These calculated values have been blurred a little, so none is exact.

Approximate HSE06 hybrid DFT predicts the transition level below conduction band (0/-1) for C on S's site next to Mo on W's site in 2H-WS2 (P63/mmc) to be about 0.71 eV.
Based on approximate HSE06 hybrid DFT, the transition level below conduction band (+1/0) for the (Te_{As} + V_{Al}) complex in zinc-blende AlAs is estimated at 2.08 eV.
The transition level below conduction band (-2/-3) for the (Al_{B} + V_{B}) complex in hexagonal BN (remark: Al_B–v_B(-2) has rearranged away from the named sites; Al_B–v_B(-3) has rearranged away from the named sites; Al_B–v_B(-3) may not be converged), according to approximate HSE06 hybrid DFT, is about 0.1 eV.
Our approximate HSE06 hybrid DFT estimate of the transition level below conduction band (0/-1) for the (V_{Si} + Hᵢ) complex in zinc-blende SiGe (ordered arrangement of the alloy atoms) is about 0.66 eV.
The entry for the (N_{O} + Zn_{Al}) complex in sapphire (Al₂O₃) records the approximate HSE06 hybrid DFT transition level below conduction band (+2/0) as about 6.49 eV.
With the approximate HSE06 hybrid DFT functional, the transition level below conduction band (+2/+1) for F on O's site next to a vacancy of Ti in rutile TiO2 (P42/mnm) (remark: sensitive to the host's soft mode; F_O–v_Ti(+2) can rearrange into a lower defect; the host may rearrange around F_O–v_Ti(+2); a lower state of F_O–v_Ti(+2) may be missing; the host may rearrange around F_O–v_Ti(+1); F_O–v_Ti can rearrange into a lower defect) works out to 3.08 eV.
